Crystal	Symmetry	Method	Remark	Result
amorphous Hf54Mg46 oxynitride with 28% N	-	ML-DFT-r2SCAN	a learned potential made the glass	ε(0) 17.7
Sb2O5	Cmcm, No. 63	ML-DFT-r2SCAN	-	hole mass 2.54 m₀